Estimates from a network trained on simulations (not simulated directly).

ML-HSE06 + spin-orbit coupling run on GaAs/AlAs0.5625P0.4375 on GaAs0.1875P0.8125(001) (remark: this method failed a lab check) finished: electron barrier from the first layer into the second = -0.45 eV
ML-HSE06 + spin-orbit coupling run on Si/Si0.15625Ge0.84375 on GaAs(001) (remark: this method failed a lab check) finished: electron barrier from the first layer into the second = 0.73 eV
ML-HSE06 + spin-orbit coupling run on In0.3125Ga0.6875As0.75Sb0.25/In0.8125Al0.1875As0.25P0.75 (substrate: InP(001)) (remark: this method failed a lab check) finished: electron barrier from the first layer into the second = 0.30 eV
ML-HSE06 + spin-orbit coupling run on GaP0.9375As0.0625/In0.0625Ga0.9375As0.1875P0.8125 (substrate: ZnS(001)) (remark: this method failed a lab check) finished: electron barrier from the first layer into the second = -0.02 eV
ML-HSE06 + spin-orbit coupling run on GaAs/In0.6875Al0.1875Ga0.125P (substrate: GaAs(001)) (remark: this method failed a lab check) finished: electron barrier from the first layer into the second = 0.15 eV
ML-HSE06 + spin-orbit coupling run on In0.75Al0.125Ga0.125P/In0.4375Al0.5625As0.4375P0.5625 on GaAs(001) (remark: this method failed a lab check) finished: electron barrier from the first layer into the second = 0.15 eV
ML-HSE06 + spin-orbit coupling run on Hg0.1875Cd0.8125S0.75Se0.25/In0.25Al0.75Sb on InP(001) (remark: this method failed a lab check) finished: electron barrier from the first layer into the second = 1.05 eV
ML-HSE06 + spin-orbit coupling run on Cd0.5625Zn0.4375Se/Cd0.0625Zn0.9375Te (substrate: InAs(110)) (remark: this method failed a lab check) finished: electron barrier from the first layer into the second = 1.26 eV
ML-HSE06 + spin-orbit coupling run on In0.4375Ga0.5625As0.625P0.375/Al0.25Ga0.75As0.375Sb0.625 on GaAs(001) (remark: this method failed a lab check) finished: electron barrier from the first layer into the second = 0.41 eV
ML-HSE06 + spin-orbit coupling run on Si0.5625Ge0.4375/GaAs0.9375P0.0625 on GaAs(110) (remark: this method failed a lab check) finished: electron barrier from the first layer into the second = 0.19 eV
ML-HSE06 + spin-orbit coupling run on In0.875Ga0.125As/GaAs on In0.1875Al0.25Ga0.5625As(110) (remark: this method failed a lab check) finished: electron barrier from the first layer into the second = 0.33 eV
ML-HSE06 + spin-orbit coupling run on AlP0.6875As0.3125/GaP0.5625As0.4375 (substrate: GaAs(001)) (remark: this method failed a lab check) finished: electron barrier from the first layer into the second = 0.47 eV
ML-HSE06 + spin-orbit coupling run on Zn0.0625Cd0.9375Te/Hg0.125Zn0.375Cd0.5Te on CdTe(001) (remark: this method failed a lab check) finished: electron barrier from the first layer into the second = -0.06 eV
ML-HSE06 + spin-orbit coupling run on InP0.625As0.375/Al0.75In0.25As (substrate: GaAs(110)) (remark: this method failed a lab check) finished: electron barrier from the first layer into the second = 0.43 eV
ML-HSE06 + spin-orbit coupling run on Ge/ZnS0.125Se0.625Te0.25 (substrate: In0.125Ga0.875As(001)) (remark: this method failed a lab check) finished: electron barrier from the first layer into the second = 0.22 eV
ML-HSE06 + spin-orbit coupling run on AlN/In0.0625Al0.0625Ga0.875N (substrate: AlN(0001)) (remark: this method failed a lab check) finished: electron barrier from the first layer into the second = -1.55 eV
ML-HSE06 + spin-orbit coupling run on Ga0.25In0.75P/In0.625Al0.375As0.1875P0.8125 (substrate: InP(001)) (remark: this method failed a lab check) finished: electron barrier from the first layer into the second = 0.36 eV
ML-HSE06 + spin-orbit coupling run on In0.5Al0.5As/In0.5625Al0.3125Ga0.125As0.8125Sb0.1875 on InP(001) (remark: this method failed a lab check) finished: electron barrier from the first layer into the second = -0.20 eV
ML-HSE06 + spin-orbit coupling run on In0.5Al0.3125Ga0.1875As/AlSb0.625P0.375 (substrate: In0.9375Al0.0625P(001)) (remark: this method failed a lab check) finished: electron barrier from the first layer into the second = 0.44 eV
ML-HSE06 + spin-orbit coupling run on Zn0.5Cd0.25Mg0.25S0.6875Se0.3125/Al0.8125In0.1875As (substrate: GaAs(110)) (remark: this method failed a lab check) finished: electron barrier from the first layer into the second = 0.26 eV
ML-HSE06 + spin-orbit coupling run on Zn0.5625Cd0.4375Se/CdS0.9375Se0.0625 on InP(001) (remark: this method failed a lab check) finished: electron barrier from the first layer into the second = -0.26 eV
ML-HSE06 + spin-orbit coupling run on Sn0.03125Ge0.96875/Si (substrate: Si0.59375Ge0.40625(001)) (remark: this method failed a lab check) finished: electron barrier from the first layer into the second = -0.61 eV
ML-HSE06 + spin-orbit coupling run on In0.25Ga0.75As0.1875Sb0.8125/GaAs0.25Sb0.75 on In0.6875Al0.3125P(001) (remark: this method failed a lab check) finished: electron barrier from the first layer into the second = 0.14 eV
ML-HSE06 + spin-orbit coupling run on Ga0.1875Al0.8125As/In0.3125Al0.6875As0.9375P0.0625 (substrate: GaP(001)) (remark: this method failed a lab check) finished: electron barrier from the first layer into the second = -0.11 eV